Surrogate-model predictions

Pd₇Se₄ (010)/Cu₃Al (100) interface
functional: estimated r2SCAN+rVV10
work of separation: 2.5 J/m²

NaInSe₂ (112̄0)/Li₂AgSb (110) interface
functional: estimated r2SCAN+rVV10
work of separation: 0.8 J/m²

P6222 NbGe2(0001) on I-42m Cu2HgSiTe4(001)
functional: estimated r2SCAN+rVV10
remark: this method failed a lab check: work of separation
work of separation: 1.3 J/m²

WC (101̄0)/Dy (101̄0) interface
functional: estimated r2SCAN+rVV10
work of separation: 4 J/m²

LiTl (110)/ScRh₃ (111) interface
functional: estimated r2SCAN+rVV10
work of separation: 2.5 J/m²

Sr₂TiO₄ (110)/RbDyO₂ (101̄1) interface
functional: estimated r2SCAN+rVV10
work of separation: 0.7 J/m²

KCl (110)/RbLuSe₂ (101̄4) interface
functional: estimated r2SCAN+rVV10
work of separation: 0.3 J/m²

Fddd Ag2SeO4(001) on P3121 Se(10-10)
functional: estimated r2SCAN+rVV10
work of separation: 0.4 J/m²

hexagonal ZnS (101̄0) [4H polytype]/K₂Se₃ (110) interface
functional: estimated r2SCAN+rVV10
work of separation: 0.4 J/m²

I4/m Ti4O5(001) on Fm-3m HfC(100)
functional: estimated r2SCAN+rVV10
work of separation: 2.3 J/m²

Si-ended V₃Si (111) (A15 structure)/CuZn (110) interface
functional: estimated r2SCAN+rVV10
remark: this method has passed no lab check, and failed one on pairs that react
work of separation: 3.2 J/m²

RbLaSe₂ (101̄4)/SrSi₆N₈ (100) interface
functional: estimated r2SCAN+rVV10
work of separation: 1.7 J/m²

Ti₃O (0001)/InTe (111) interface
functional: estimated r2SCAN+rVV10
work of separation: 2.6 J/m²

Fm-3m Ag(100) on Fm-3m Ni(100)
functional: estimated r2SCAN+rVV10
work of separation: 2.9 J/m²

I41/amd Sn(101) on Cmcm TaB(001)
functional: estimated r2SCAN+rVV10
work of separation: 2.7 J/m²

ScB₁₂ (110)/NdTe (100) interface
functional: estimated r2SCAN+rVV10
work of separation: 2.1 J/m²

I4/mcm Mo2B(101) on P-3m1 Ni2In3(0001)
functional: estimated r2SCAN+rVV10
work of separation: 2.9 J/m²

Pm-3m ZrRu(111) on Pm-3m LaCd(110)
functional: estimated r2SCAN+rVV10
work of separation: 3.3 J/m²

PtGe₂ (010)/KBr (100) interface
functional: estimated r2SCAN+rVV10
remark: this method failed a lab check: work of separation
work of separation: 0.3 J/m²

Rh₂O₃ (001)/SiC (110) (F4̄3m) interface
functional: estimated r2SCAN+rVV10
work of separation: 4.3 J/m²

La₂O₂S (0001)/CuCrO₂ (11̄02) interface
functional: estimated r2SCAN+rVV10
work of separation: 1.2 J/m²

Fe₄N (100)/CuAl₂ (211) interface
functional: estimated r2SCAN+rVV10
work of separation: 3.9 J/m²

VB (010)/PbSe (110) interface
functional: estimated r2SCAN+rVV10
remark: this method failed a lab check: work of separation
work of separation: 2.1 J/m²

Fd-3m ZrW2(100) on I-4 ZnGa2Se4(100)
functional: estimated r2SCAN+rVV10
remark: this method failed a lab check: work of separation
work of separation: 2.9 J/m²

TaC (100)/Mo (111) interface
functional: estimated r2SCAN+rVV10
work of separation: 3.3 J/m²

Ni (111)/HoHg (111) interface
functional: estimated r2SCAN+rVV10
work of separation: 3.1 J/m²

ZrAl₃ (001)/SrTl (110) interface
functional: estimated r2SCAN+rVV10
work of separation: 1.7 J/m²

CuAl₂ (110)/ZrRh₃ (111) interface
functional: estimated r2SCAN+rVV10
work of separation: 4.5 J/m²

CuPN₂ (110)/GeSe (100) interface
functional: estimated r2SCAN+rVV10
work of separation: 0.6 J/m²

Pnnm Ti2Se(110) on F-43m NdPdBi(110)
functional: estimated r2SCAN+rVV10
remark: this method failed a lab check: work of separation
work of separation: 2.2 J/m²

TaP (001)/ZrGe₂ (010) interface
functional: estimated r2SCAN+rVV10
work of separation: 4.4 J/m²

P212121 Ag2SiO3(011) on F-43m ScPdSb(110)
functional: estimated r2SCAN+rVV10
work of separation: 2.3 J/m²